Machine-learning estimates, not calculations

Within estimated r²SCAN+rVV10, rhombohedral CuRhO$_2$(01$\bar{1}$2) on cubic NaBr(100) is found to have a work of separation of 0.62 J/m².
Within estimated r²SCAN+rVV10, tetragonal Mo$_5$Si$_3$(100) on rock-salt LaBi(100) is found to have a work of separation of 2.12 J/m².